Surrogate-model predictions

Within ML-estimated HSE06, Be occupying one Zr site directly beside N occupying one O site in HfZrO4 [Pc] (an ordered alloy) (remark: shallow levels aren't counted) is found to have a +5/+3 charge-state transition energy above the VBM of 1 eV. Within ML-HSE06, a P atom occupying an O site next to a Sc atom occupying a Hf site in baddeleyite-type HfO2 is found to have a neutral-state association energy of 2.63 eV. A nearest-neighbor pair of Ta replacing a Si atom and P substituting for N in β-Si3N4 was studied in estimated HSE06 (remark: shallow levels aren't counted), where its -1/-3 transition level relative to the CBM (downward) equals 0.4 eV. Substitutional La on the Si site with the Ag-on-Si substitution as its nearest neighbour in c-Si was studied in ML-estimated HSE06, where its charge-conserving binding energy for Ag_Si(0) + La_Si(+1) → Ag_Si–La_Si(+1) equals 2 eV.